Estimated by a model fitted to DFT

Hf-site Zr paired with a vanadium interstitial defect in m-HfO₂ was studied in ML-HSE06, where its binding energy E_b ((Zr_{Hf}–vanadiumᵢ)⁺ formed from Zr_{Hf}⁰ + vanadiumᵢ⁺, isolated defects minus complex) equals 0.1 eV.
Diffusion of interstitial W in β-Ga₂O₃ (q = +4) was studied in estimated HSE06, where its migration barrier equals 1.45 eV.
Within surrogate HSE06, N migration by the interstitial mechanism in SiC (P63mc) (4H, charge +2) is found to have a migration barrier of 2.27 eV.
S on As's site next to interstitial Cu in zinc-blende GaAs (F-43m) was studied in estimated HSE06, where its binding energy E_b ((S_{As}–Cuᵢ)⁰ formed from S_{As}⁺ + Cuᵢ⁻, isolated defects minus complex) equals 0.66 eV.
Within estimated HSE06, As on Si's site next to B on Si's site in α-quartz SiO2 (P3221) (remark: shallow levels aren't counted) is found to have a charge-state transition level (+/0) referenced to the VBM of 0.73 eV.
Within ML-HSE06, diffusion of interstitial Co in wurtzite AlN (q = +3) is found to have a migration barrier of 2.83 eV.
Mg on La's site next to Nb on La's site in rhombohedral LaAlO3 (R-3c) was studied in surrogate HSE06, where its binding energy E_b (Fermi level in the middle of the gap, isolated defects minus complex) equals 0.52 eV.
Within surrogate HSE06, interstitial F next to interstitial Li in wurtzite GaN (P63mc) is found to have a binding energy E_b ((Fᵢ–Liᵢ)²⁺ formed from Fᵢ⁺ + Liᵢ⁺, isolated defects minus complex) of 0.01 eV.
The B_{Zr}–Na_{Zr} pair in monoclinic O₂Zr was studied in ML-predicted HSE06 (remark: shallow levels aren't counted), where its charge-state transition level (+/0) under the CBM equals 4.6 eV.
The F_{O}–Nb_{Al} pair in corundum (Al₂O₃) was studied in ML-HSE06 (remark: shallow levels aren't counted), where its charge-state transition level (+/0) referenced to the VBM equals 6.42 eV.
The Mg_{Mo}–W_{Mo} pair in 2H-MoS₂ (P6₃/mmc, #194) was studied in estimated HSE06, where its binding energy E_b ((Mg_{Mo}–W_{Mo})²⁻ formed from Mg_{Mo}²⁻ + W_{Mo}⁰, isolated defects minus complex) equals -0.05 eV.
Al on Mg's site next to Zr on Mg's site in MgO (Fm-3m) was studied in surrogate HSE06, where its binding energy E_b (Fermi level in the middle of the gap, isolated defects minus complex) equals -0.69 eV.
Within surrogate HSE06, the C_{Si}–Na_{Si} pair in beta-N₄Si₃ (P6₃/m, #176) (remark: shallow levels aren't counted) is found to have a charge-state transition level (3-/5-) referenced to the VBM of 5.35 eV.
K on Hf's site next to interstitial N in HfSiO4 (I41/amd) was studied in surrogate HSE06 (remark: shallow levels aren't counted), where its charge-state transition level (3-/4-) referenced to the VBM equals 4.67 eV.
Within ML-predicted HSE06, the Al_{Zn}–Fᵢ pair in B4 OZn (remark: shallow levels aren't counted) is found to have a charge-state transition level (+/0) referenced to the VBM of 0.07 eV.
Diffusion of interstitial Pd in zinc-blende GaSb (q = 0) was studied in estimated HSE06, where its migration barrier equals 0.31 eV.